A fitted model's guesses:

[ML-hybrid DFT (HSE06)] Al2BiSb [R3m], Te on Sb's site (remark: further charges may be stable): acceptor ionization energy (0/-1) = 1.25 eV
[ML-hybrid DFT (HSE06)] AlInN2 [Pna2_1, No. 33], Mn(In) (remark: further charges may be stable): acceptor ionization energy (0/-1) = 1.70 eV
[ML-DD-RSH-CAM] As2InK3 [P-1, No. 2], In(As) (remark: further charges may be stable): acceptor ionization energy (0/-1) = 0.92 eV
[ML-r2SCAN with HSE06 band edges] Ba2O5Y2 [C2/m, No. 12], H(O) (remark: further charges may be stable): acceptor ionization energy (0/-1) = 4.21 eV
[ML-hybrid DFT (HSE06)] P2SiZn [I-42d, No. 122], Li(Zn) (remark: further charges may be stable): acceptor ionization energy (0/-1) = 0.03 eV
[ML-r2SCAN with HSE06 band edges] AlN [P63mc], interstitial N (remark: further charges may be stable): acceptor ionization energy (0/-1) = 2.92 eV
[ML-hybrid DFT (HSE06)] Ge3S2Se5Si2Te3 [Imma, No. 74], v(Te) (remark: further charges may be stable): acceptor ionization energy (0/-1) = 1.25 eV
[ML-r2SCAN with HSE06 band edges] CdCu2S2SiTe2 [Fmm2, No. 42], N(Te) (remark: further charges may be stable): acceptor ionization energy (0/-1) = 0.05 eV
[ML-hybrid DFT (HSE06)] GeTe4Zr [Cmc2_1, No. 36], I(Te) (remark: further charges may be stable): acceptor ionization energy (0/-1) = 0.85 eV
[ML-r2SCAN with HSE06 band edges] Pb3ZrTi2O9 [Pmm2], Al on Ti's site (remark: further charges may be stable): acceptor ionization energy (0/-1) = 0.21 eV
[ML-hybrid DFT (HSE06)] CaF3 [R-3c], interstitial F (remark: further charges may be stable): acceptor ionization energy (0/-1) = 2.29 eV
[ML-hybrid DFT (HSE06)] TcOS [C2], S vacancy (remark: further charges may be stable): acceptor ionization energy (0/-1) = 0.85 eV
[ML-hybrid DFT (HSE06)] K2Cu4O3 [C2/m], Cu vacancy (remark: further charges may be stable): acceptor ionization energy (0/-1) = 0.36 eV
[ML-hybrid DFT (HSE06)] Ba5Sb4 [Cmce, No. 64], W(Sb) (remark: further charges may be stable): acceptor ionization energy (0/-1) = 0.54 eV
[ML-r2SCAN with HSE06 band edges] As2S5 [P2_12_12_1, No. 19], S(i) (remark: further charges may be stable): acceptor ionization energy (0/-1) = 2.12 eV
[ML-hybrid DFT (HSE06)] MnInAlS4 [I-4], In vacancy (remark: further charges may be stable): acceptor ionization energy (0/-1) = 1.17 eV
[ML-r2SCAN+rVV10 with HSE06 band edges] BeCdSe2 [Cm, No. 8], Se(Cd) (remark: further charges may be stable): acceptor ionization energy (0/-1) = 1.70 eV
[ML-r2SCAN with HSE06 band edges] C3Y4 [I-43d, No. 220], Ge(C) (remark: further charges may be stable): acceptor ionization energy (0/-1) = 1.05 eV
[ML-DD-RSH-CAM] SeTeZn2 [I-42d, No. 122], Te(Zn) (remark: further charges may be stable): acceptor ionization energy (0/-1) = 1.89 eV
[ML-r2SCAN with HSE06 band edges] Ba3MgNb2O9 [P-3m1], Ti on Nb's site (remark: further charges may be stable): acceptor ionization energy (0/-1) = 0.89 eV
[ML-hybrid DFT (HSE06)] STe [P1, No. 1], v(Te) (remark: further charges may be stable): acceptor ionization energy (0/-1) = 0.49 eV
[ML-hybrid DFT (HSE06)] Au2O3 [Fdd2, No. 43], N(O) (remark: further charges may be stable): acceptor ionization energy (0/-1) = 2.04 eV
[ML-r2SCAN with HSE06 band edges] palmierite-type Ba3O8V2, C(O) (remark: further charges may be stable): acceptor ionization energy (0/-1) = 3.59 eV
[ML-hybrid DFT (HSE06)] Ag2HfMgO4 [I-4, No. 82], Mg(Hf) (remark: further charges may be stable): acceptor ionization energy (0/-1) = 0.78 eV